Surrogate-model predictions

## Heusler Co2FeGa (100)/α-CdP2 (100) interface
ML-predicted r2SCAN+rVV10 results
remark: this method failed a lab check: work of separation
W_sep: 1.81 J/m2

## C2/m Ni3Sn4(100) on P63/mmc Ti2GaN(0001)
ML-predicted r2SCAN+rVV10 results
W_sep: 3.98 J/m2

## Fm-3m PtIn2(110) on Ibam Ba2ZnAs2(010)
ML-predicted r2SCAN+rVV10 results
remark: this method failed a lab check: work of separation
W_sep: 0.87 J/m2

## fcc Ag (110)/α-Pt2Si (112) interface
ML-predicted r2SCAN+rVV10 results
W_sep: 2.55 J/m2

## Pm-3m HoMg(100) on I-43d Sc4C3(110)
ML-predicted r2SCAN+rVV10 results
remark: this method failed a lab check: work of separation
W_sep: 2.55 J/m2

## Fm-3m Ir2P(110) on Pnma ZrGe(001)
ML-predicted r2SCAN+rVV10 results
W_sep: 3.18 J/m2

## tetragonal TiAlN2 (001) [rock salt (100)]/hexagonal MoSe2 (0001) interface
ML-predicted r2SCAN+rVV10 results
remark: this method failed a lab check: work of separation
W_sep: 1.19 J/m2

## tetragonal Zr3Te (110)/cubic TiNiSn (110) interface
ML-predicted r2SCAN+rVV10 results
remark: this method failed a lab check: work of separation
W_sep: 3.8 J/m2

## CsCl-type LiTl (100)/tetragonal TaTe4 (100) interface
ML-predicted r2SCAN+rVV10 results
W_sep: 1.24 J/m2

## tetragonal NbPd3 (001)/fcc Ag (110) interface
ML-predicted r2SCAN+rVV10 results
W_sep: 3.08 J/m2

## orthorhombic Nb2B3 (010)/bcc V (110) interface
ML-predicted r2SCAN+rVV10 results
W_sep: 4.48 J/m2

## rhombohedral Sb2Te3 (0001)/hexagonal Sr3GaN3 (10-11) interface
ML-predicted r2SCAN+rVV10 results
W_sep: 0.62 J/m2

## orthorhombic SrSn (010)/monoclinic NbSe3 (001) interface
ML-predicted r2SCAN+rVV10 results
W_sep: 1.13 J/m2

## Fd-3m SrPd2(111) on Fm-3m SrF2(111)
ML-predicted r2SCAN+rVV10 results
remark: this method failed a lab check: work of separation
W_sep: 0.52 J/m2

## cubic AlAs (110)/orthorhombic Au2O3 (110) interface
ML-predicted r2SCAN+rVV10 results
W_sep: 3.8 J/m2

## zinc-blende AlSb (110)/cubic GeTe (110) interface
ML-predicted r2SCAN+rVV10 results
W_sep: 0.9 J/m2